Rough figures, taken from calculations and perturbed at random

Task: estimate the approximate r2SCAN result for interstitial vanadium diffusion in zincblende CdTe (+2 charge state, unpaired electrons: 3) (remark: The search reached its limit of time before it had tried every likely hop, so a lower path is likelier than usual; By the program's test, r2SCAN's top is a crossing of two electronic states, and not a smooth saddle).
Answer: migration barrier (in all three dimensions) 0.49 eV

Q: What does approximate HSE06 give for the complex formed by Zr substituting for Al and Zn substituting for Al in sapphire (Al2O3)?
A: The binding energy (positive if they attract) (Fermi level at the valence band's top) is 0 eV.

Q: What does approximate r2SCAN give for Ge migration by the vacancy mechanism in SnO2 [P42/mnm] (rutile, on Sn's site, paired with a vacancy of Sn, charge -4) (remark: r2SCAN's barrier changed by -0.31 eV from the smaller supercell to the larger, so it may not be converged in the cell's size)?
A: The migration barrier (in all three dimensions) is 1.87 eV.

Task: estimate the approximate HSE06 result for the complex formed by Si substituting for Zr and Ga substituting for Zr in monoclinic ZrO2 [P21/c].
Answer: binding energy (positive if they attract) (Ga_Zr(0) + Si_Zr(0) → Ga_Zr–Si_Zr(0)) 0.94 eV

Task: estimate the approximate HSE06 result for the complex formed by Y substituting for Zr and Y substituting for Zr in zircon (ZrSiO4).
Answer: binding energy (positive if they attract) (Fermi level at the host's own trapped electron's level) -0.25 eV

Q: What does approximate HSE06 give for the complex formed by interstitial F and Lu substituting for Hf in monoclinic HfO2 [P21/c] (remark: Lu_Hf–F_i can rearrange into a lower defect; F_i can rearrange into a lower defect)?
A: The binding energy (positive if they attract) (Lu_Hf(-1) + F_i(-1) → Lu_Hf–F_i(-2)) is 0.17 eV.

Task: estimate the approximate r2SCAN result for He_i diffusion in 3C-SiC (neutral).
Answer: migration barrier (in all three dimensions) 1.78 eV

Q: What does approximate r2SCAN give for migration of the Nb_Ir–V_Ir pair in fcc Ir?
A: The migration barrier (in all three dimensions) is 2.07 eV.